# Surrogate-model predictions (not simulated directly)

formula, space group, system, theory, remark, result
NaHo2IrO5(110) surface, P4/mbm, from the bulk band edges, ML-HSE06, 4f levels left out, electron affinity χ 0.68 eV
Zr2TiAl2Ni2Pd8Ru2, P-6m2, -, ML-r²SCAN, -, root-mean-square Fermi velocity 2.95 ×10⁵ m/s
Ir2Mn3Cu4, C2/m, -, ML-r²SCAN, -, dip reflectance 57.0 %
La8PtSr3Te4, P-6, -, ML-r²SCAN+rVV10, -, estimated Eg^SOC 0.00 eV
NaZr2O2, R-3m, -, ML-r²SCAN, -, density ρ 5.31 g/cm^3
Ca3As2O, Pbam, absolute temperature 300 K, ML-r²SCAN+rVV10, -, heat-capacity-weighted anharmonic linewidth (% of frequency) 2.11
BaCa9Al9Ga2, Pm, -, ML-r²SCAN, -, Young's modulus of elasticity 65 GPa
Sr3GaN3, P63/m, (10-10) surface, ML-r²SCAN, -, ESS − EV (filled surface states) 0.288 eV
Mg5BiIr3Rh3, C2/m, -, ML-r²SCAN, -, density ρ 10.6 g/cm^3
Ba5(PbO4)3S, P21/m, -, ML-r²SCAN, -, hole density-of-states effective mass 2.95 mₑ
Ba3Rh2HfO9, P-3m1, -, ML-r²SCAN, -, ρλ along the most favorable axis 33.7 ×10⁻¹⁶ Ω m²
CoNi, C2, -, ML-r²SCAN, -, bare Drude plasma energy 6.44 eV
HMnCo2, P4/mmm, -, ML-r²SCAN, -, C12 100 GPa
La4HfSb9O18, P4/mmm, -, ML-r²SCAN, -, ħω of the lowest plasmon 1.3 eV
BaSrPtZn, R3m, -, ML-r²SCAN+rVV10, -, imaginary dielectric function ε2 (interband only) at 0.75 eV 39.6
Zn2CdHgTeSe3, P-1, -, ML-r²SCAN, -, estimated Eg^dir 0.76 eV
NiAl(110) on a SrHfO3(001) substrate, -, -, ML-r²SCAN+rVV10, -, interfacial distance 1.93 Å
NbNiGaAl, P4mm, -, ML-r²SCAN, -, universal elastic anisotropy index 1.37
Ca2SnF8, C2/m, -, ML-r²SCAN, -, C11 123 GPa
Sr2CdSe3, Pnma, at 300 K, ML-r²SCAN, -, median mean free path (MFP) of heat-conducting phonons 14.5 nm
Ca2Pt3ZnSi4, P-4m2, -, ML-r²SCAN, -, C66 29.9 GPa
Mg12Co3Ir5, R3, -, ML-r²SCAN, -, largest site-resolved magnetic moment 1.90 μB
La7AlP8, F-43m, -, ML-r²SCAN+rVV10 and r²SCAN, -, electron polaron mass 0.403 mₑ
Cs4Nb2Ge3Te4Se6, Cmcm, -, ML-r²SCAN + spin-orbit coupling, -, SOC-induced valence-band spin splitting 0.00 meV
Ba3SrIn, Cm, -, ML-r²SCAN, -, D(EF) 0.590 per eV per atom
Y2O2(SO4), C2/c, (001) surface, ML-r²SCAN, -, isotropic surface stress f (tensile positive) 0.47 N/m
Ca2AuAl3, Pmma, -, ML-r²SCAN, -, −ε′/ε″ (633 nm) 0.14
Ba2SrAg6S4O2, Pca21, -, ML-r²SCAN, -, polaronic binding energy of a conduction electron 35 meV
Sr3BiMn2Mo2O12, P1, -, ML-r²SCAN+U and HSE06, -, max. longitudinal piezo coefficient e 0.93 C m⁻²
Y17Ga19Ir4, P4/mbm, -, ML-r²SCAN, -, root-mean-square Fermi velocity 2.55 ×10⁵ m/s
Sr4Sn3O10, P-421c, -, ML-HSE06, -, normal-incidence reflectivity from ε∞ 0.095
Cs2NaAsO4, Cmc21, absolute temperature 300 K, ML-r²SCAN, -, phonon frequency below which 50% of the heat is carried 30.6 cm-1